Surrogate-model predictions

| compound | theory | remark | result |
|---|---|---|---|
| fcc Pt (100) on a cubic Pd<sub>3</sub>Sn (100) substrate | ML-predicted r²SCAN+rVV10 | - | separation work 4.46 J/m² |
| Pnma GdScO3(110) on 4H SiC(11-20) | ML-predicted r²SCAN+rVV10 | - | separation work 2.87 J/m² |
| tetragonal Nb<sub>4</sub>N<sub>5</sub> (001) on a body-centered tetragonal In (110) substrate | ML-predicted r²SCAN+rVV10 | - | separation work 0.99 J/m² |
| Pnma SrZnO2(001) on Pm-3m TlBr(110) | ML-predicted r²SCAN+rVV10 | - | separation work 0.95 J/m² |
| tetragonal Ti<sub>5</sub>Si<sub>4</sub> (001) on a trigonal Ta<sub>2</sub>C (10-10) substrate | ML-predicted r²SCAN+rVV10 | - | separation work 4.74 J/m² |
| tetragonal SnF<sub>4</sub> (001) on a sulvanite-type Cu<sub>3</sub>VSe<sub>4</sub> (100) substrate | ML-predicted r²SCAN+rVV10 | - | separation work 0.47 J/m² |
| orthorhombic Ba<sub>2</sub>ZnSb<sub>2</sub> (110) on a tetragonal GeO<sub>2</sub> (110) substrate | ML-predicted r²SCAN+rVV10 | - | separation work 1 J/m² |
| CsCl-type ThTe (111) on a tetragonal K<sub>2</sub>MgH<sub>4</sub> (001) substrate | ML-predicted r²SCAN+rVV10 | this method failed a lab check: work of separation | separation work 0.48 J/m² |
| FeB-type ZrGe (010) on a cubic ScSb (100) substrate | ML-predicted r²SCAN+rVV10 | - | separation work 1.46 J/m² |
| rhombohedral LiPb (11-20) on a tetragonal CuAl<sub>2</sub> (110) substrate | ML-predicted r²SCAN+rVV10 | - | separation work 1.31 J/m² |
| interface between Cu (111) and B-terminated Ta<sub>2</sub>B (001) | ML-predicted r²SCAN+rVV10 | this method has passed no lab check, and failed one on pairs that react | ideal work of separation (W<sub>sep</sub>) 3.68 J/m² |
| cubic ZrC (100) on a tetragonal Zr<sub>3</sub>GeO<sub>8</sub> (001) substrate | ML-predicted r²SCAN+rVV10 | this method failed a lab check: work of separation | separation work 1.52 J/m² |
| fcc Rh (111) on a hexagonal Be (10-11) substrate | ML-predicted r²SCAN+rVV10 | - | separation work 5.24 J/m² |
| rhombohedral PdCoO<sub>2</sub> (0001) on a cubic Co<sub>2</sub>MnGa (110) substrate | ML-predicted r²SCAN+rVV10 | - | separation work 5.01 J/m² |
| Immm K2PtS2(001) on Cmcm Ta3N5(001) | ML-predicted r²SCAN+rVV10 | - | separation work 0.77 J/m² |
| tetragonal AgLaOS (102) on a tetragonal LaOF (001) substrate | ML-predicted r²SCAN+rVV10 | - | separation work 1.14 J/m² |
| tetragonal W<sub>2</sub>B (101) on an orthorhombic Zr<sub>2</sub>Se (100) substrate | ML-predicted r²SCAN+rVV10 | - | separation work 3.15 J/m² |
| Fd-3m HfMo2(100) on Cmcm Gd3NbO7(010) | ML-predicted r²SCAN+rVV10 | this method failed a lab check: work of separation | separation work 1.97 J/m² |
| trigonal BaSb<sub>2</sub>O<sub>6</sub> (10-12) on an orthorhombic InPO<sub>4</sub> (011) substrate | ML-predicted r²SCAN+rVV10 | - | separation work 1.57 J/m² |
| P6/mmm MgB2(10-11) on Im-3m W(110) | ML-predicted r²SCAN+rVV10 | - | separation work 4.4 J/m² |
| hexagonal Nb<sub>5</sub>N<sub>6</sub> (0001) on a cubic LuRh<sub>2</sub> (111) substrate | ML-predicted r²SCAN+rVV10 | - | separation work 4.5 J/m² |
| tetragonal Ba<sub>2</sub>ZnN<sub>2</sub> (001) on a cubic SiC<sub>2</sub>N<sub>4</sub> (100) substrate | ML-predicted r²SCAN+rVV10 | - | separation work 1.24 J/m² |
| Pnma Ni2Ge(100) on Fm-3m Cs2ZrCl6(100) | ML-predicted r²SCAN+rVV10 | this method failed a lab check: work of separation | separation work 0.44 J/m² |
| orthorhombic V<sub>3</sub>B<sub>4</sub> (001) on a trigonal MgI<sub>2</sub> (0001) substrate | ML-predicted r²SCAN+rVV10 | this method failed a lab check: work of separation | separation work 0.55 J/m² |